Machine-learning estimates, not calculations

Calculations on B occupying one Hf site as a nearest neighbour of C at a site normally held by Hf in monoclinic HfO2 with surrogate HSE06 (remark: shallow levels aren't counted) yield a -3/-4 transition level relative to the CBM (downward) of 0.49 eV.
With ML-r2SCAN, we obtain for interstitial Co diffusion in Al2O3 [R-3c] (corundum, charge 0) a kinetic barrier to long-range diffusion of 1.77 eV.
Calculations on Ag replacing a Zn atom paired with Hf substituting for Zn in zinc-blende ZnS with estimated HSE06 yield a binding energy with the Fermi level at mid-gap of 0.9 eV.
With surrogate HSE06, we obtain for an In atom occupying a Zr site paired with Si replacing an O atom in HfZrO4 [Pc] (an ordered alloy) a binding energy of the -3 complex of 0.08 eV.